| Formula | Space group | Method | Remark | Result |
|---|---|---|---|---|
| AlCHf8N6 | P6_3/mmc, No. 194 | ML-r2SCAN+rVV10 | - | shear modulus G 158 GPa |
| Ca4SiTe2 | C222, No. 21 | ML-r2SCAN | without LO-TO splitting | maximum zone-center phonon frequency (no LO-TO splitting) 288 cm^-1 |
| Sn16.7Mg11.1In6.3W3O62.9 glass | - | ML-r2SCAN+rVV10 | a learned potential made the glass | energy of formation -2.10 eV atom⁻¹ |
| Ba3NO17Pm2Ta5 | Pc, No. 7 | ML-r2SCANh | - | static relative permittivity 54.1 |